{"compound": "Mo₂Ni₅Co₂", "space_group": "P-1, triclinic", "method": "ML-r2SCAN meta-GGA", "reflectance (650 nm) [%]": 64.5}
{"compound": "Mg2Pd9La", "space_group": "P4/mmm", "method": "ML-r2SCAN meta-GGA", "reflectance (650 nm) [%]": 51.5}
{"compound": "PbAs", "space_group": "I4mm, tetragonal", "method": "ML-r2SCAN meta-GGA", "reflectance (650 nm) [%]": 56.0}
{"compound": "Y₆In₃TeS₂", "space_group": "Cmcm, orthorhombic", "method": "ML-r²SCAN+rVV10", "reflectance (650 nm) [%]": 48.4}
{"compound": "SrIn₂Zn₅", "space_group": "Immm, orthorhombic", "method": "ML-r2SCAN meta-GGA", "reflectance (650 nm) [%]": 67.1}
{"compound": "Y3Ti2Nb3PdPt2", "space_group": "Cmm2", "method": "ML-r2SCAN meta-GGA", "reflectance (650 nm) [%]": 59.6}
{"compound": "Hf₃C", "space_group": "Immm, orthorhombic", "method": "ML-r2SCAN meta-GGA", "reflectance (650 nm) [%]": 47.8}
{"compound": "Y₅PS₄", "space_group": "I4/mmm, tetragonal", "method": "ML-r2SCAN meta-GGA", "reflectance (650 nm) [%]": 79.8}
{"compound": "La₃MgScSn₂Rh₃", "space_group": "P4/mmm, tetragonal", "method": "ML-r2SCAN meta-GGA", "reflectance (650 nm) [%]": 48.3}
{"compound": "TlLa₂I₂", "space_group": "P-3m1, trigonal", "method": "ML-r²SCAN+rVV10", "reflectance (650 nm) [%]": 31.6}
{"compound": "Y₂₁Sc₃Se₁₂S₅", "space_group": "P2/m, monoclinic", "method": "ML-r2SCAN meta-GGA", "reflectance (650 nm) [%]": 57.5}
{"compound": "Er₄VGa₁₆Ag₂Pd₁₁", "space_group": "P4/mmm, tetragonal", "method": "ML-r2SCAN meta-GGA", "reflectance (650 nm) [%]": 60.4}